{"formula": "Ca2Rh2Zn", "sg": "P4/mbm, tetragonal", "xc": "ML-r2SCAN meta-GGA", "(ρλ)_max (worst transport axis) [×10⁻¹⁶ Ω m²]": 33.8}
{"formula": "Ru2TaSi", "sg": "I4/mmm, tetragonal", "xc": "ML-r2SCAN meta-GGA", "absorptive part of the interband relative permittivity at 1 eV": 4.70}